# Neural-network predictions (not simulated directly)

[ML-DFT-r2SCAN] (100) Pd₃Bi₂ surface in Cmcm: vacuum work function = 4.3 eV
[ML-r2SCAN with hybrid band edges] a-ScTaO₄/GaSb (remark: a learned potential made the glass; this method failed a lab check): conduction band discontinuity (ScTaO₄ minus GaSb) = 1.8 eV
[ML-DFT-r2SCAN] (010) Pt₃V₂Si₄ surface in Pmmn: vacuum work function = 4.8 eV
[ML-r2SCAN with hybrid band edges] amorphous Dy0.9Al0.1O1.09N0.27 on GaN (remark: a learned potential made the glass; this method failed a lab check; 4f levels left out): conduction band discontinuity (Dy₀.₉Al₀.₁O₁.₀₉N₀.₂₇ minus GaN) = 1.1 eV
[ML-DFT-r2SCAN] LiGeTe₂ in P1̄ (remark: without LO-TO splitting): highest optical phonon frequency at Γ = 300 cm^-1
[ML-r2SCAN+rVV10] Li2CdSiTe2Se2 in Fmm2 (remark: without LO-TO splitting): highest optical phonon frequency at Γ = 424 cm^-1
[ML-DFT-r2SCAN] (101̄0) PdSi₂ surface in P6₃/mmc: vacuum work function = 4.7 eV
[ML-DFT-HSE06] LuAl₄O₇ in Pbca: formation energy per atom = -3.1 eV/atom
[ML-DFT-r2SCAN] K3CaHV2O8 in C2/m: formation energy per atom = -2.5 eV/atom
[ML-DFT-r2SCAN] amorphous Si63Ti27Al6Y4 oxide (remark: a learned potential made the glass): estimated Eg (with band tails) = 3.3 eV
[ML-r2SCAN+rVV10] Te(TaO4)2 in Pmma: formation energy per atom = -2.3 eV/atom
[ML-DFT-r2SCAN] (303̄1) CaPt₈C surface in P6₃/mmc: vacuum work function = 5.0 eV